Estimates, from a fitted model

# ML-estimated elastic stiffness c_12 [GPa]; ML-estimated bulk modulus [GPa]; ML-estimated modulus of rigidity [GPa]
Cu0.8Au0.2 (Fm-3m, no. 225) | 128, 152, 48.5
CsLuTl6Se5 | 13.9, 23.1, 11.6
S0.85O0.15F6 | 3.71, 6.2, 3.41
Si2P0.01W0.99 | 120, 225, 195
molybdenum dihydride (MoH2) | 104, 182, 80
Cu1.8Se0.6S0.4 | 64, 79, 23.6
Ca0.9Tm0.1 (Fm-3m, no. 225) | 16.2, 18.9, 8.9
DyNa6S22P7 | 13.5, 19.6, 10.2
Y0.85La0.15 | 26.3, 38.2, 21.8
La4Cu7Ge3O19 | 85, 103, 47.6
Ti0.93V0.07 | 84, 105, 38.8
VGa2 | 70, 110, 75
chromium hexafluoride (CrF6) | 6.4, 11.2, 7.7
K0.9Na0.1Ni2Se2 | 24.7, 39.1, 17.5
Ti0.5737Ni0.1913B2 | 104, 222, 194
VLaNi | 48.4, 71, 20.3